Estimated by a model fitted to DFT

When W on the Zn sublattice as a nearest neighbour of F at a site normally held by Se in zinc-blende ZnSe is calculated with estimated HSE06, the binding energy (positive if they attract) (F_Se(+1) + W_Zn(0) → F_Se–W_Zn(+1)) is 0.64 eV. When the N_O-Si_Cu complex in cuprite Cu2O is calculated with ML-estimated HSE06, the charge-neutral pair binding energy is 2.06 eV. We ran ML-HSE06 on a Ti_B substitution beside substitutional magnesium on the boron sublattice in h-BN in P63/mmc and found that its pair binding energy for a Fermi level at the conduction band's bottom is -0.02 eV. We ran ML-predicted HSE06 on a nearest-neighbor pair of titanium in place of one hafnium atom and a Ta_Hf substitution in HfZrO4 in Pc (an ordered alloy) and found that its binding energy (attraction positive) for Ta_Hf(+1) + Ti_Hf(+1) → Ta_Hf–Ti_Hf(+2) is 0.01 eV. When B substituting for Al with Mg substituting for Al as its nearest neighbour in alpha-Al2O3 is calculated with ML-HSE06, the reaction energy gain for B_Al(+2) + Mg_Al(0) → B_Al–Mg_Al(+2) is 0.72 eV. We ran ML-predicted HSE06 on the O_Si-Sc_Si pair in 4H-SiC and found that its reaction energy gain for O_Si(0) + Sc_Si(-1) → O_Si–Sc_Si(-1) is 0.92 eV. When the P_C-F_i pair in diamond is calculated with ML-HSE06, the complex binding energy for total charge 0 is 0.97 eV. When the nearest-neighbour pair of Sc at a site normally held by Si and Mg substituting for Si in α-quartz SiO2 is calculated with estimated HSE06, the neutral-state association energy is 2.72 eV. When a vacancy left by a missing O atom as a nearest neighbour of the Ga_Be substitutional defect in wurtzite BeO in P63mc is calculated with surrogate HSE06, the Fermi-level-dependent binding energy at the valence band's top is -1.46 eV. When the nearest-neighbour configuration of P at a site normally held by N and Si on the Al sublattice in wurtzite AlN is calculated with ML-predicted HSE06, the binding energy when E_F lies at mid-gap is 0.32 eV. We ran estimated HSE06 on S on the Sb sublattice as a nearest neighbour of one Te atom in place of a host Sb atom in cubic GaSb and found that its binding energy of the neutral pair is 0.44 eV. When the Bi_Ge-Li_i complex in diamond-cubic Ge is calculated with ML-HSE06, the binding energy when E_F lies at the conduction band's bottom is 0.06 eV. When Re on Ga's site next to Te on N's site in wurtzite GaN is calculated with ML-HSE06, the binding energy of the neutral pair is 1.44 eV. We ran surrogate HSE06 on a Sb atom occupying a Ge site beside Na substituting for Ge in rutile GeO2 and found that its binding energy with pair and constituents neutral is 3.62 eV. We ran ML-predicted HSE06 on the Mn_i-Mn_i pair in cubic Sc2O3 and found that its binding energy (positive if they attract) (Fermi level at the conduction band's bottom) is 0.29 eV. We ran ML-HSE06 on carbon in place of one zirconium atom next to an Y_Zr substitution in ZrSiO4 in I41/amd and found that its binding energy associated with C_Zr(-3) + Y_Zr(-1) → C_Zr–Y_Zr(-4) is -0.49 eV. We ran estimated HSE06 on a Mg_B substitution paired with Na replacing a B atom in zinc-blende BAs and found that its complex binding energy, Mg_B(-1) + Na_B(0) + h⁺ → Mg_B–Na_B(0) is 0.78 eV. When Ag on Ga's site next to Mg on Ga's site in monoclinic Ga2O3 is calculated with ML-predicted HSE06, the binding energy for all-neutral constituents is 0.51 eV. When substitutional Nb on the Mo sublattice paired with a vacancy on the Mo site in 2H-MoS2 in P63/mmc is calculated with surrogate HSE06, the charge-conserving binding energy for Nb_Mo(-1) + v_Mo(0) + h⁺ → Nb_Mo–v_Mo(0) is 0.34 eV. When the nearest-neighbour configuration of Pt on the Si sublattice and substitutional Cd on the Si site in c-Si is calculated with surrogate HSE06, the neutral complex dissociation energy is 1.73 eV. When the I_As-S_As pair in zinc-blende GaAs is calculated with surrogate HSE06, the neutral complex dissociation energy is 0.19 eV. When a beryllium atom occupying a cadmium site paired with magnesium replacing a cadmium atom in zinc-blende CdTe is calculated with surrogate HSE06, the charge-neutral pair binding energy is 0.06 eV. We ran ML-HSE06 on the nearest-neighbour configuration of substitutional C on the O site and Se occupying one O site in monoclinic ZrO2 and found that its binding energy (positive if they attract) (between neutral defects) is 1.3 eV. We ran ML-estimated HSE06 on a single Be atom replacing Hf immediately neighbouring a single Cu interstitial in monoclinic HfO2 in P21/c and found that its binding energy when E_F lies at the host's own trapped hole's level is 0.4 eV.